Surrogate-model predictions for known or invented materials (not calculations).

formula  symmetry  case  method  result
Ba₃La₃Bi₂Sb₈Pd₈  No. 1  -  ML-r²SCAN+rVV10  plasma energy 2.62 eV
Li₅CoFe₂O₈  No. 5  (101̄) facet, from the bulk band edges  ML-r²SCAN+U  ionization potential (IP) 5.54 eV